# Properties predicted by machine learning (not first-principles results)

Task: estimate the ML-r²SCAN+rVV10 with HSE06 band edges result for F-43m SiGe(110) on F-43m BeTe(110).
Answer: valence offset (film less substrate) 0.84 eV

Task: estimate the ML-r²SCAN+rVV10 with HSE06 band edges result for F-43m CdS(111)A on Cc Cu2SiS3(010).
Answer: valence offset (film less substrate) -0.82 eV

Task: estimate the ML-r²SCAN+rVV10 with HSE06 band edges result for orthorhombic LaYO3(100) on orthorhombic Zn2SnO4(100) [spinel (110)], fit 2.
Answer: valence offset (film less substrate) -0.33 eV

Q: What does ML-r²SCAN+rVV10 with HSE06 band edges give for rhombohedral RbTmO2(0001) on hexagonal MoS2(0001) (remark: 4f levels left out)?
A: The valence offset (film less substrate) is 0.41 eV.